crystal; symmetry; method; remark; result
CoZnPF; I4/mmm; ML-r²SCAN+rVV10; -; enthalpy of formation -0.92 eV/atom
a-HfSiO4 with a Co3Ru metal gate, with 7 interfacial O atoms per nm²; -; ML-r²SCAN; "a learned potential made the glass; this method failed a lab check"; Φm,eff 5.59 eV